Calculated results with some random noise added

[approximate HSE06] zinc-blende GaAs, Ga replacing an As atom paired with an In_Ga substitution: transition level above valence band (+1/0) = -0.2 eV
[approximate HSE06] monoclinic ZrO2 in P21/c, extra, interstitial F atom paired with a H interstitial (remark: F_i–H_i can rearrange into a lower defect; the host may rearrange around F_i(0); F_i can rearrange into a lower defect): charge-neutral pair binding energy = 3.86 eV
[approximate HSE06] monoclinic HfO2, complex of S replacing an O atom and Sc on the Hf site (remark: the host may rearrange around S_O–Sc_Hf(+7); S_O–Sc_Hf(+7) may not be converged; S_O–Sc_Hf(+5) may not be converged; a level of S_O–Sc_Hf may be missing): thermodynamic +7/+5 level above the valence band = 0.79 eV
[approximate HSE06] 3C-SiC, nearest-neighbor pair of a N_C substitution and a nitrogen atom occupying a carbon site: binding energy (positive if they attract) (N_C(+1) + N_C(+1) → N_C–N_C(+2)) = -0.82 eV
[approximate HSE06] AlN in P63mc, Pd migration by the interstitial mechanism, wurtzite, charge 0: energy barrier for diffusion (excluding formation) (within the (0 0 1) plane) = 1.29 eV
[approximate HSE06] diamond cubic Si in Fd-3m, P_Si-H_i pair: ε(+2/0) − E_V = 0.19 eV
[approximate HSE06] wurtzite GaN, complex of one Li atom in place of a host Ga atom and Li at an interstitial site at nearest-neighbour separation: pair binding energy for a Fermi level at the conduction band's bottom = 2 eV
[approximate HSE06] β-Ga2O3 in C2/m, Zn on Ga's site next to interstitial Ga: E_B (neutral) = 4.29 eV